Calculated results with some random noise added

Formula; Space group; System; Functional; Remark; Result
rock-salt MgO; -; nearest-neighbor pair of a missing magnesium atom and lithium in place of one magnesium atom; approximate HSE06; -; binding energy (positive if they attract) (Li_Mg(0) + v_Mg(0) → Li_Mg–v_Mg(0)) 1.13 eV
monoclinic HfO2; -; Lu on Hf's site next to Mg on Hf's site; approximate HSE06; -; binding energy (positive if they attract) (Lu_Hf(-1) + Mg_Hf(-2) → Lu_Hf–Mg_Hf(-3)) 0.04 eV
bixbyite In2O3; Ia-3; Al atom occupying an In site paired with Ga on the In site; approximate HSE06; -; binding energy of the pair in charge state 0 0.01 eV
4H-SiC; P63mc; O_C substitution next to O in place of one C atom; approximate HSE06; -; defect-pair binding energy for O_C(0) + O_C(0) → O_C–O_C(0) 1.05 eV
HfZrO4; Pc; nearest-neighbor pair of C in place of one O atom and an Al_Zr substitution, an ordered alloy; approximate HSE06; -; binding energy in the neutral charge state 3.41 eV
h-BN; P63/mmc; nearest-neighbor pair of O on the N site and Al replacing a B atom; approximate HSE06; -; charge-conserving binding energy for Al_B(0) + O_N(0) → Al_B–O_N(0) 2.38 eV
wurtzite GaN; -; Al on Ga's site next to C on Ga's site; approximate HSE06; -; complex binding energy with E_F at the conduction band's bottom -0.34 eV
rutile SnO2; P42/mnm; Ga on Sn's site next to interstitial H; approximate HSE06; -; binding energy (positive if they attract) (between neutral defects) 3.26 eV
wurtzite AlN; P63mc; Mg_Al-O_N complex; approximate HSE06; -; binding energy for E_F pinned at the valence band's top 0.09 eV
baddeleyite (ZrO2); -; complex of substitutional C on the O sublattice and Hf at a Zr site; approximate HSE06; -; complex binding energy for total charge +3 -0.12 eV
θ-Al2O3; -; substitutional Hf on the Al sublattice paired with a missing O atom; approximate HSE06; -; complex binding energy for total charge 0 1.15 eV
diamond cubic Si; Fd-3m; 1NN complex of the Al_Si substitutional defect with a single Al atom replacing Si; approximate HSE06; -; binding energy for all-neutral constituents 0.53 eV
InGaZnO4; P2/m; nitrogen on the oxygen site beside an aluminum atom occupying a zinc site, an ordered alloy; approximate HSE06; -; pair binding energy at total charge +1 0.22 eV
β-Ga2O3; -; N_O substitutional defect adjacent to the Si-on-Ga substitution; approximate HSE06; "the host may rearrange around N_O–Si_Ga(+6); N_O–Si_Ga(+6) may not be converged"; binding energy of the +6 complex -1.26 eV
low quartz (SiO2); -; complex of As on the Si site and N on the O site; approximate HSE06; -; complex binding energy, As_Si(+1) + N_O(-1) → As_Si–N_O(0) 2.48 eV
bixbyite Sc2O3; -; N on O's site next to N on O's site; approximate HSE06; -; binding energy for all-neutral constituents 1.68 eV
zinc-blende GaAs; -; B on Ga's site next to Si on As's site; approximate HSE06; B_Ga–Si_As(-1) can rearrange into a lower defect; binding energy (Fermi level at mid-gap) 0.74 eV